Rough figures, taken from calculations and perturbed at random

compound & symmetry & system & method & remark & result \\
\hline
monoclinic HfO2 & - & interstitial H atom [-1] & approximate r2SCAN & The r2SCAN search in the smaller supercell gave a path whose top lies 0.5 eV above this path's highest saddle in that same cell & kinetic barrier to long-range diffusion (within the (1 0 0) plane) 1.19 eV \\
ZnTe & F-43m & migration of interstitial Hf, zinc-blende, charge +2 & approximate r2SCAN & - & migration barrier (in all three dimensions) 1.26 eV \\
monoclinic ZrO2 & - & complex of the Y_Zr substitutional defect and one Y atom in place of a host Zr atom at nearest-neighbour separation & approximate HSE06 & - & pair binding energy for a Fermi level at the conduction band's bottom -0.28 eV \\
wurtzite ZnO & P63mc & Li interstitial and the Cu-on-Zn substitution side by side & approximate HSE06 & - & binding energy of the complex formed via Cu_Zn(0) + Li_i(+1) + e⁻ → Cu_Zn–Li_i(0) 0.88 eV \\
α-quartz SiO2 & - & single O vacancy in the first coordination shell of one Hf atom in place of a host Si atom & approximate HSE06 & - & binding energy with the Fermi level at the conduction band's bottom 0.83 eV \\
bixbyite Y2O3 & - & one Zr atom in place of a host Y atom as a nearest neighbour of Zr occupying one Y site & approximate HSE06 & - & transition level above valence band (-1/-2) 5.8 eV \\
zinc-blende GaSb & - & Zn replacing a Ga atom paired with Zn replacing a Ga atom & approximate HSE06 & - & binding energy of the neutral pair -0.06 eV \\
corundum (Al2O3) & - & Cl on O's site next to Y on Al's site & approximate HSE06 & the host may rearrange around Cl_O–Y_Al(-1) & E(+1/-1) − E_VBM 7.6 eV \\
HfZrO4 & Pc & Ga_Hf-La_Zr complex, an ordered alloy & approximate HSE06 & the host may rearrange around Ga_Hf–La_Zr(0) & E_B (neutral) 1.84 eV \\
wurtzite BeO & - & F_O-H_i complex & approximate HSE06 & - & thermodynamic +2/0 level above the valence band 4.48 eV \\
Ge-I & - & substitutional S on the Ge site paired with N occupying one Ge site at nearest-neighbour distance & approximate HSE06 & - & binding energy for E_F pinned at the valence band's top 1.74 eV \\
TiN & Fm-3m & P migration by the vacancy mechanism, rock-salt, on N's site, paired with a vacancy of N & approximate r2SCAN & - & migration barrier (in all three dimensions) 3.75 eV \\
zinc-blende GaAs & F-43m & Cu_Ga-Ga_As pair & approximate HSE06 & Cu_Ga–Ga_As can rearrange into a lower defect & binding energy with pair and constituents neutral 1.09 eV \\
bulk 2H-WS2 & - & N substituting for S & approximate HSE06 & - & 0/-1 level, VBM-referenced -0.38 eV \\
β-Si3N4 & - & empty N lattice site with the P_Si substitutional defect as its nearest neighbour & approximate HSE06 & P_Si–v_N can rearrange into a lower defect & 0/-3 thermodynamic level (from VBM) 4.01 eV \\
rutile GeO2 & - & nitrogen on the oxygen site beside a F_O substitution & approximate HSE06 & F_O–N_O(+6) may not be converged; F_O–N_O(+4) may not be converged; the host may rearrange around F_O–N_O(+6) & +6/+4 level relative to the VBM 0.36 eV \\
beta-Ga2O3 & - & Cl on O's site next to Mg on Ga's site & approximate HSE06 & - & charge-neutral pair binding energy 3.82 eV \\
bixbyite In2O3 & - & O_i interstitial & approximate HSE06 & - & depth of the 0/-2 level below the CBM 0.17 eV \\
hafnon, HfSiO4 & - & first-neighbour pair formed by a single N atom replacing O and a single La atom replacing Hf & approximate HSE06 & La_Hf–N_O(+1) has rearranged away from the named sites; the host may rearrange around La_Hf–N_O(+1) & E(+1/0) − E_VBM 0.66 eV \\
cubic BN & - & vacancy left by a missing N atom as a nearest neighbour of S on the N sublattice & approximate HSE06 & S_N–v_N(-2) can rearrange into a lower defect; S_N–v_N(-2) has rearranged away from the named sites; S_N–v_N can rearrange into a lower defect; v_N can rearrange into a lower defect & binding energy (positive if they attract) (S_N(+1) + v_N(-1) + 2 e⁻ → S_N–v_N(-2)) 3.8 eV \\
In0.5Ga0.5As, with In and Ga in alternate (001) planes (the real alloy is mostly random) & - & Si_Ga-Sn_In complex & approximate HSE06 & - & energy gain upon Si_Ga(+1) + Sn_In(+1) → Si_Ga–Sn_In(+2) -0.19 eV \\
hexagonal La2O3 & - & Hf on the La site paired with an Y_La substitution & approximate HSE06 & - & transition level above valence band (+1/0) 4.53 eV \\
wurtzite GaN & - & complex of fluorine on the nitrogen site and a hydrogen interstitial & approximate HSE06 & - & transition level above valence band (+3/+1) 1.75 eV \\
crystalline InGaZnO4, with Ga and Zn ordered in rows & - & interstitial fluorine & approximate HSE06 & F_i(+1) can rearrange into a lower defect; F_i can rearrange into a lower defect & location of ε(+2/+1) above the valence band edge -0.56 eV \\